# Properties predicted by machine learning for real and hypothetical materials (not first-principles results)

ML-r2SCAN run on La3Cr2Pt2Rh3 [R3m] finished: reflectivity (650 nm) = 57.4 %
ML-r2SCAN run on MoPdAg2 [P2/m] finished: reflectivity (650 nm) = 65.6 %
ML-r2SCAN run on ordered Al2Sn0.5Ge0.5Pd3 [P-3m1] finished: reflectivity (650 nm) = 62.0 %
ML-r2SCAN run on ScCa2B18 [P4/mmm] finished: reflectivity (650 nm) = 22.2 %
ML-r2SCAN run on NaY3Se4 [R-3m] finished: reflectivity (650 nm) = 34.2 %
ML-r2SCAN run on ErAl3Ge3 [R-3] finished: reflectivity (650 nm) = 46.0 %
ML-r2SCAN run on Co3Cd2Se2 [R-3m] finished: reflectivity (650 nm) = 47.5 %
ML-r2SCAN run on Y5PdIr4 [P4/mmm] finished: reflectivity (650 nm) = 65.6 %
ML-r2SCAN run on LaNi2Ga3 [Cmcm] finished: reflectivity (650 nm) = 53.9 %
ML-r2SCAN run on Ag7Te2Se2 [C2/m] finished: reflectivity (650 nm) = 28.8 %
ML-r2SCAN run on Ca2Pd3AgW4 [P-4m2] finished: reflectivity (650 nm) = 55.2 %
ML-r2SCAN+rVV10 run on Ba16Sr8W6N3 [C2/m] finished: reflectivity (650 nm) = 48.4 %
ML-r2SCAN run on Mg9Be4Ni4Pd9 [P-3m1] finished: reflectivity (650 nm) = 63.8 %
ML-r2SCAN run on GaGe [Cm] finished: reflectivity (650 nm) = 52.4 %
ML-r2SCAN run on HfNbN2 [P-3m1] finished: reflectivity (650 nm) = 63.7 %
ML-r2SCAN run on Ca3La4CdO5 [C2/m] finished: reflectivity (650 nm) = 45.7 %
ML-r2SCAN run on SnB [P-1] finished: reflectivity (650 nm) = 59.2 %
ML-r2SCAN run on BaGeAuP [P4/nmm] finished: reflectivity (650 nm) = 37.2 %
ML-r2SCAN+rVV10 run on Ge2Zr3Te6 [C2/m] finished: reflectivity (650 nm) = 44.7 %
ML-r2SCAN run on Sr2Ir4ZnGe3 [P-4m2] finished: reflectivity (650 nm) = 55.1 %
ML-r2SCAN run on ZnGa2PPt10 [Amm2] finished: reflectivity (650 nm) = 60.5 %
ML-r2SCAN run on Ag12VIn3 [P4/mmm] finished: reflectivity (650 nm) = 77.8 %
ML-r2SCAN run on ScPt3B [Pma2] finished: reflectivity (650 nm) = 57.7 %
ML-r2SCAN run on Nb2Pd9Bi [P4/mmm] finished: reflectivity (650 nm) = 60.9 %